All results below come from a machine-learned surrogate that estimates what the named method would give; none is a calculation or measurement. Some random noise has been added.

Going by ML-predicted HSE06, the E_bind for neutral pair from neutral constituents (positive if bound) for interstitial B next to interstitial H in rutile TiO2 (P42/mnm) should be about 0.11 eV.
For the Ag interstitial at the plane of contact between W and Ge(111) (remark: an idealized interface), the dopant segregation energy (positive if the dopant prefers the semiconductor interior to every interface site) expected from ML-predicted r²SCAN is about -1.40 eV.
The ML-predicted HSE06 data give the E_bind (isolated defects minus complex) for neutral pair from neutral constituents for a N_P-Feᵢ pair in zinc blende InP (F4̄3m) as about 1.42 eV.
ML-predicted HSE06 | the complex formed by La-site Ga and La-site Bi in hexagonal La2O3 (P-3m1) | binding energy E_b (neutral pair from neutral constituents, isolated defects minus complex) | about 0.1 eV
